# Approximate values from a learned model for real and hypothetical materials (not first-principles results)

Calculations on Ca4Ta2Sn3Ge3Pt8 in I4mm with ML-r2SCAN meta-GGA yield a cohesive energy with spin-orbit coupling of 5.11 eV/atom.

With ML-r²SCAN+rVV10, we obtain for BiRuS in Pbca a cohesive energy with spin-orbit coupling of 4.14 eV/atom.

With ML-r²SCAN+rVV10, we obtain for Cu2SnNi6 in Pbcm a cohesive energy with spin-orbit coupling of 4.44 eV/atom.

With ML-r2SCAN meta-GGA, we obtain for Mn7Fe13Co4Ru7 in Imm2 a cohesive energy with spin-orbit coupling of 4.62 eV/atom.

Calculations on Y3CuTe5 in Pbam with ML-r2SCAN meta-GGA yield a cohesive energy with spin-orbit coupling of 4.30 eV/atom.

Calculations on La3Cu3P4 in R-3m with ML-r2SCAN meta-GGA yield a cohesive energy with spin-orbit coupling of 4.87 eV/atom.

Calculations on Ca3PRu2ZnIn2 in Amm2 with ML-r2SCAN meta-GGA yield a cohesive energy with spin-orbit coupling of 3.54 eV/atom.

With ML-r2SCAN meta-GGA, we obtain for Ca6Ga3Co3Rh5O23 in P1 a cohesive energy with spin-orbit coupling of 5.09 eV/atom.

With ML-r2SCAN meta-GGA, we obtain for InP3 in R-3m a cohesive energy with spin-orbit coupling of 3.23 eV/atom.

With ML-r2SCAN meta-GGA, we obtain for KWAsO6 in P21/c a cohesive energy with spin-orbit coupling of 5.12 eV/atom.

Calculations on Bi4GaSe7 in C2/m with ML-r2SCAN meta-GGA yield a cohesive energy with spin-orbit coupling of 2.60 eV/atom.

With ML-r2SCAN meta-GGA, we obtain for Tb2NiGe4Ir in I4mm a cohesive energy with spin-orbit coupling of 5.04 eV/atom.